Note: every value here is a machine-learned estimate of the named method's result; none was calculated or measured. Some random noise has been added.

For reference, the ML-predicted HSE06 stepwise interstitial binding energy for the MgV complex in Si (Fd-3m) after capturing one Pd atom in an interstitial position (remark: all defects neutral) is 2.8 eV.
Using ML-predicted HSE06, we find that the neutral-pair binding energy for a single Hf atom replacing Ge adjacent to As substituting for Si in SiGe is about 1.7 eV.
The ML-predicted HSE06 result for the interstitial trapping energy (energy before capture minus energy after, neutral charge states throughout) of the defect in Si (Fd-3m) made by adding the Co interstitial to the dopant-decorated vacancy Sb2V is 2.9 eV.
System: the Mo-on-Ge substitution as a nearest neighbour of Cl on a host lattice site in Ge (remark: all defects neutral); functional: ML-predicted HSE06; binding energy: 1.8 eV.
For a pair of adjacent defects in SiGe (F-43m) comprising an extra Ta atom between lattice sites and Mg substituting for Ge, the ML-predicted HSE06 binding energy (drop in energy from two distant neutral defects to one neutral pair) is 1.9 eV.
The predicted pair binding energy (neutral charge states, negative if unbound) for interstitial Hf in the first coordination shell of N on the Si sublattice in silicon, using ML-predicted HSE06, is about 2.48 eV.
Applied to the F_Si substitutional defect immediately neighbouring an extra Ni atom between lattice sites in Si (Fd-3m), ML-predicted HSE06 gives the neutral binding energy (referenced to the two isolated neutral defects, positive if pairing is favoured) as 2.4 eV.
For a system consisting of SiGe, ordered as zinc blende (the real alloy is random) in which the Ge vacancy has captured the Ni interstitial, the ML-predicted HSE06 association energy (energy released on pairing, with all species neutral) is about 3.4 eV.
At the ML-predicted HSE06 level, the pair binding energy for Ga on the Si sublattice as a nearest neighbour of one Li atom in place of a host Ge atom in SiGe (F-43m) (remark: all defects neutral) is 0.9 eV.
Result for the Mo_i defect bound to a vacancy with one Be on neighbouring lattice sites in Ge, ML-predicted HSE06 level, neutral-interstitial binding energy: 2.9 eV.
Based on ML-predicted HSE06, the neutral-pair binding energy for the 1NN complex of a single Pt interstitial with the vanadium-on-Si substitution in Si is estimated at 1.42 eV.
The ML-predicted HSE06 value of the interstitial-to-cluster binding energy for the complex formed when the Zn_i defect joins a single C3V defect in Si (remark: all defects neutral) is about 4.9 eV.
